Surrogate-model predictions

Task: estimate the ML-hybrid DFT (HSE06) result for a complex of S on the O site and Mo on the Hf site in monoclinic hafnia (No. 14).
Answer: binding energy (positive if they attract) (Mo_Hf(-3) + S_O(-1) → Mo_Hf–S_O(-4)) 1.21 eV